Estimated by a model fitted to DFT

Calculations on cadmium substituting for carbon next to tin at a silicon site in 4H-SiC (space group P63mc) with estimated HSE06 yield a binding energy (positive if they attract) (Cd_C(0) + Sn_Si(0) → Cd_C–Sn_Si(0)) of 0.27 eV.